Learned estimates of DFT results for materials that may not exist (not simulated directly)

Q: What does ML-r²SCAN give for monoclinic SrSc5Se6 (C2/m)?
A: The CIELAB lightness L* is 55.0.

Task: estimate the ML-r²SCAN result for trigonal Mg6Pd2Au (P-3m1).
Answer: CIELAB lightness L* 86.3

Q: What does ML-r²SCAN give for rhombohedral Ag3V4 (R-3m)?
A: The CIELAB lightness L* is 82.5.

Q: What does ML-r²SCAN give for Rh2NbGa (Fm-3m)?
A: The CIELAB lightness L* is 74.9.

Task: estimate the ML-r²SCAN result for RuNi3Rh (P21/m).
Answer: CIELAB lightness L* 88.1

Task: estimate the ML-r²SCAN result for MgTaRh4Al2 (P4/mmm).
Answer: CIELAB lightness L* 72.9

Task: estimate the ML-r²SCAN result for orthorhombic Y5RhPd2 (Pbam).
Answer: CIELAB lightness L* 75.9

Q: What does ML-r²SCAN give for rhombohedral Ca2PtSn2 (R-3m)?
A: The CIELAB lightness L* is 74.1.

Task: estimate the ML-r²SCAN result for Be2Fe15Pt4 (C2).
Answer: CIELAB lightness L* 80.8

Q: What does ML-r²SCAN give for triclinic BaRhFeAl2 (P1)?
A: The CIELAB lightness L* is 74.1.

Task: estimate the ML-r²SCAN result for Zr2MnAgPd3 (P422).
Answer: CIELAB lightness L* 74.9

Q: What does ML-r²SCAN give for orthorhombic TaMnCoSi (Pmmm)?
A: The CIELAB lightness L* is 76.8.

Q: What does ML-r²SCAN give for Mg2Sc4Ga6Cu7W2 (R-3m)?
A: The CIELAB lightness L* is 77.6.

Q: What does ML-r²SCAN give for hexagonal Y5Si (P-62m)?
A: The CIELAB lightness L* is 76.9.

Q: What does ML-r²SCAN give for Y5AgCl4 (C2/m)?
A: The CIELAB lightness L* is 74.7.

Q: What does ML-r²SCAN give for tetragonal EuISbO (P4/nmm)?
A: The CIELAB lightness L* is 55.7.

Q: What does ML-r²SCAN give for rhombohedral Rh4PdAu2 (R-3m)?
A: The CIELAB lightness L* is 89.2.

Q: What does ML-r²SCAN give for rhombohedral Y4Ba3 (R-3m)?
A: The CIELAB lightness L* is 78.0.

Task: estimate the ML-r²SCAN result for rhombohedral Ba3Cu2 (R-3).
Answer: CIELAB lightness L* 77.0

Q: What does ML-r²SCAN give for hexagonal Ca5Ti5Ga2CoNi4 (P-6m2)?
A: The CIELAB lightness L* is 76.1.

Task: estimate the ML-r²SCAN result for monoclinic La2ScGe (P21/m).
Answer: CIELAB lightness L* 77.5

Q: What does ML-r²SCAN give for hexagonal La3Mg3AgPd2 (P-62m)?
A: The CIELAB lightness L* is 81.9.

Task: estimate the ML-r²SCAN result for tetragonal La2Au5In (I4mm).
Answer: CIELAB lightness L* 81.5

Task: estimate the ML-r²SCAN result for rhombohedral SAuGa2 (R-3m).
Answer: CIELAB lightness L* 79.2

Q: What does ML-r²SCAN give for tetragonal Mn2Pt2Al (I4/mmm)?
A: The CIELAB lightness L* is 78.1.

Task: estimate the ML-r²SCAN result for trigonal Ca3Zn2In4 (P-3).
Answer: CIELAB lightness L* 83.6

Q: What does ML-r²SCAN give for rhombohedral MgAu3Zn3 (R-3)?
A: The CIELAB lightness L* is 84.9.

Q: What does ML-r²SCAN give for U3Co2Au5Ge7 (P4/mmm)?
A: The CIELAB lightness L* is 77.9.

Q: What does ML-r²SCAN give for cubic CrGaCoSi (F-43m)?
A: The CIELAB lightness L* is 74.7.

Task: estimate the ML-r²SCAN+rVV10 result for rhombohedral CuSb3 (R-3m).
Answer: CIELAB lightness L* 94.2

Q: What does ML-r²SCAN give for trigonal Fe2Al2Si (P-3m1)?
A: The CIELAB lightness L* is 71.2.

Q: What does ML-r²SCAN give for tetragonal BaAgGa3 (I4mm)?
A: The CIELAB lightness L* is 79.9.